Machine-learning estimates, not calculations

[surrogate HSE06] monoclinic HfO2 (P21/c), nitrogen substituting for oxygen paired with silicon at an oxygen site: binding energy (positive if they attract) (N_O(-1) + Si_O(0) → N_O–Si_O(-1)) = 1.04 eV